## PrN(100) [Fm-3m] on CdSe(10-10) [P6₃mc]
ML-r²SCAN+rVV10 with HSE06 band edges results
remark: 4f levels left out
ΔEv (PrN relative to CdSe): 0.8 eV

## Zr(0001) on ZrO2(−111) (baddeleyite structure)
ML-r²SCAN+rVV10 results
remark: this method failed a lab check
interfacial work of separation: 2.3 J/m^2

## ZrTc2N4 (space group P-3m1), (0001) surface
ML-r²SCAN results
vacuum work function: 6.7 eV

## monoclinic La₄RuPt (space group P2₁/c)
ML-r²SCAN results
formation energy per atom: -0.6 eV atom⁻¹

## Sc2Hf3Pt2 (space group I4/mmm), (001) surface
ML-r²SCAN results
ΔE_ads(OH) at the r²SCAN level: -2.3 eV

## TiVSnC (space group P63mc)
ML-r²SCAN results
estimated bandgap: 0.0 eV

## hexagonal CsIr₂Al₉ (space group P6/mmm)
ML-r²SCAN results
remark: without LO-TO splitting
highest Γ-point phonon frequency: 465 cm⁻¹

## tetragonal Zr₅Mn₄Pt(100) surface (space group P4/mmm)
ML-r²SCAN results
specific surface energy: 1.7 J/m^2

## Ba2CaPt9Se12 (space group P1), (001) surface
ML-r²SCAN results
ionization energy: 4.3 eV

## orthorhombic Cu₂ZnGeSe₂S₂ (space group Pmn2₁), Cr replacing Zn
ML-HSE06 results
remark: further charges may be stable
(-/0) level relative to the valence band maximum: 1.2 eV

## P63/mmc Li3As(0001) on P63/mmc SrCuAs(0001)
ML-r²SCAN+rVV10 results
remark: this method failed a lab check
interfacial work of separation: 1.2 J/m^2

## B₀.₇P₀.₃O₁.₈/4H-SiC interface
ML-r²SCAN with hybrid band edges results
remark: a learned potential made the glass; this method failed a lab check
ΔEc (B₀.₇P₀.₃O₁.₈ relative to 4H-SiC): 4.3 eV

## orthorhombic Ag₃CN₂ (space group Immm)
ML-r²SCAN results
bulk resistivity at room temperature: 22 μΩ-cm

## ZrGa3Zn4 (space group P4/mmm)
ML-r²SCAN results
incompressibility: 97 GPa

## amorphous Mg73B27 oxide
ML-r²SCAN+rVV10 results
remark: a learned potential made the glass
Young's modulus: 110 GPa

## tetragonal Ti₄Au₂C₃(001) surface (space group P4/mmm)
an ML model of the study of adsorption in HSE06 (starting from r²SCAN's structures) results
OH adsorption energy (HSE06): 0.5 eV

## largely disordered Tl₃Ca gate electrode on HfO₂, interfacial oxygen 4.5 nm⁻²
ML-r²SCAN results
remark: a learned potential made the glass; this method failed a lab check
effective work function: 4.4 eV

## tetragonal YMnAs (space group P4/nmm)
ML-r²SCAN+rVV10 results
shear modulus G: 58 GPa

## ScTa gate electrode on SiO₂
ML-r²SCAN results
remark: a learned potential made the glass
unrelaxed work of adhesion: 3.4 J/m^2

## non-crystalline Si₀.₇₈₃C₀.₁₄₁N₀.₀₇₆:H (8 at.% H, 2.152 g/cc)
ML-r²SCAN+rVV10 results
remark: a learned potential made the glass
formation energy: 0.2 eV atom⁻¹

## non-crystalline Zn₀.₆₁Ge₀.₃Ga₀.₀₉Ox
ML-r²SCAN+rVV10 results
remark: a learned potential made the glass
Young's modulus: 84 GPa

## rhombohedral Sc₂Ni₆B (space group R-3m)
ML-r²SCAN results
formation energy per atom: -0.5 eV atom⁻¹

## monoclinic La₂PdS₅ (space group P2₁)
ML-HSE06 results
ε∞: 9

## Sr2Bi2O2Se3 (space group C2/m), Mg on Bi's site, in the growth that favours it most
ML-r²SCAN with HSE06 band edges results
remark: further charges may be stable
ΔHf (EF = E_VBM + Eg/2): 0.5 eV